amorphous La48Hf33Ni19 oxide was studied in ML-r2SCAN+rVV10 (remark: a learned potential made the glass), where its formation energy per atom (E_form) equals -3.49 eV atom⁻¹.
a-Hf0.89Al0.11O0.952N0.662 was studied in ML-r2SCAN+rVV10 (remark: a learned potential made the glass), where its formation energy per atom (E_form) equals -2.82 eV atom⁻¹.
amorphous 54.4SnO2-26.6In2O3-19HfO2 (mol%) was studied in ML-r2SCAN+rVV10 (remark: a learned potential made the glass), where its formation energy per atom (E_form) equals -2.08 eV atom⁻¹.
amorphous 44.8Y2O3-27.6In2O3-17.2SnO2-10.3ZnO (mol%) was studied in ML-r2SCAN+rVV10 (remark: a learned potential made the glass), where its formation energy per atom (E_form) equals -2.83 eV atom⁻¹.
a-Si0.88Al0.12O0.546N0.929 was studied in ML-r2SCAN+rVV10 (remark: a learned potential made the glass), where its formation energy per atom (E_form) equals -1.71 eV atom⁻¹.
amorphous As54Sb24Te13Ga9 was studied in ML-r2SCAN+rVV10 (remark: a learned potential made the glass), where its formation energy per atom (E_form) equals 0.03 eV atom⁻¹.
Within ML-r2SCAN+rVV10, amorphous 25Al2O3-48.8TiO2-17.5HfO2-8.8ZrO2 (mol%) (remark: a learned potential made the glass) is found to have a formation energy per atom (E_form) of -3.36 eV atom⁻¹.
Co82Ba18 amorphous alloy was studied in ML-r2SCAN meta-GGA (remark: a learned potential made the glass), where its formation energy per atom (E_form) equals 0.14 eV atom⁻¹.
Within ML-r2SCAN+rVV10, amorphous Ta67Y23Zr10 oxide (remark: a learned potential made the glass) is found to have a formation energy per atom (E_form) of -3.28 eV atom⁻¹.
a-Si48B15C3H34 (mass density 1.777 g cm⁻³) was studied in ML-r2SCAN+rVV10 (remark: a learned potential made the glass), where its formation energy per atom (E_form) equals 0.18 eV atom⁻¹.
Within ML-r2SCAN meta-GGA, a-Fe51Si27P15Al7 (remark: a learned potential made the glass) is found to have a formation energy per atom (E_form) of -0.10 eV atom⁻¹.
Within ML-r2SCAN+rVV10, amorphous 55TeO2-25SiO2-16ZrO2-4ZnO (mol%) (remark: a learned potential made the glass) is found to have a formation energy per atom (E_form) of -1.97 eV atom⁻¹.
Fe73B17C10 amorphous alloy was studied in ML-r2SCAN meta-GGA (remark: a learned potential made the glass), where its formation energy per atom (E_form) equals 0.11 eV atom⁻¹.
amorphous 89.2Ta2O5-6.9Al2O3-3.9ZrO2 (mol%) was studied in ML-r2SCAN+rVV10 (remark: a learned potential made the glass), where its formation energy per atom (E_form) equals -3.05 eV atom⁻¹.
amorphous Si53Na40Ni7 oxide was studied in ML-r2SCAN+rVV10 (remark: a learned potential made the glass), where its formation energy per atom (E_form) equals -2.70 eV atom⁻¹.
Within ML-r2SCAN+rVV10, amorphous 41.1B2O3-20.2P2O5-38.7CaO (mol%) (remark: a learned potential made the glass) is found to have a formation energy per atom (E_form) of -2.74 eV atom⁻¹.
Ni57B34Al9 amorphous alloy was studied in ML-r2SCAN meta-GGA (remark: a learned potential made the glass), where its formation energy per atom (E_form) equals -0.22 eV atom⁻¹.
Within ML-r2SCAN meta-GGA, amorphous Ni50Al50 (remark: a learned potential made the glass) is found to have a formation energy per atom (E_form) of -0.47 eV atom⁻¹.
amorphous Zn40In39Ga21 oxide was studied in ML-r2SCAN+rVV10 (remark: a learned potential made the glass), where its formation energy per atom (E_form) equals -1.74 eV atom⁻¹.
Within ML-r2SCAN+rVV10, amorphous As8Te74Sb18 (remark: a learned potential made the glass) is found to have a formation energy per atom (E_form) of 0.07 eV atom⁻¹.
Within ML-r2SCAN+rVV10, amorphous 88WO3-12SiO2 (mol%) (remark: a learned potential made the glass) is found to have a formation energy per atom (E_form) of -2.28 eV atom⁻¹.
a-Ge29Sb61Se10 was studied in ML-r2SCAN+rVV10 (remark: a learned potential made the glass), where its formation energy per atom (E_form) equals 0.11 eV atom⁻¹.
Within ML-r2SCAN+rVV10, amorphous 52.7Ga2O3-25.9In2O3-21.4WO3 (mol%) (remark: a learned potential made the glass) is found to have a formation energy per atom (E_form) of -1.98 eV atom⁻¹.
Within ML-r2SCAN+rVV10, amorphous Si56Hf44 oxide (remark: a learned potential made the glass) is found to have a formation energy per atom (E_form) of -3.25 eV atom⁻¹.
amorphous Ta69Al20Si11 oxide was studied in ML-r2SCAN+rVV10 (remark: a learned potential made the glass), where its formation energy per atom (E_form) equals -3.04 eV atom⁻¹.
amorphous 64.9HfO2-22.3Al2O3-12.8La2O3 (mol%) was studied in ML-r2SCAN+rVV10 (remark: a learned potential made the glass), where its formation energy per atom (E_form) equals -3.61 eV atom⁻¹.
Within ML-r2SCAN+rVV10, a-Ge29As17Se54 (remark: a learned potential made the glass) is found to have a formation energy per atom (E_form) of -0.13 eV atom⁻¹.
a-Hf0.61Al0.32Ta0.07O0.786N0.726 was studied in ML-r2SCAN+rVV10 (remark: a learned potential made the glass), where its formation energy per atom (E_form) equals -2.54 eV atom⁻¹.
Within ML-r2SCAN+rVV10, amorphous Cr50Ti39Si11 oxide (remark: a learned potential made the glass) is found to have a formation energy per atom (E_form) of -2.62 eV atom⁻¹.
Within ML-r2SCAN+rVV10, amorphous Al57La22Y15Hf6 oxide (remark: a learned potential made the glass) is found to have a formation energy per atom (E_form) of -3.50 eV atom⁻¹.
Within ML-r2SCAN+rVV10, amorphous Si57B28Al10Zr5 oxide (remark: a learned potential made the glass) is found to have a formation energy per atom (E_form) of -2.90 eV atom⁻¹.
Within ML-r2SCAN+rVV10, amorphous As30Ge31S31Se8 (remark: a learned potential made the glass) is found to have a formation energy per atom (E_form) of -0.08 eV atom⁻¹.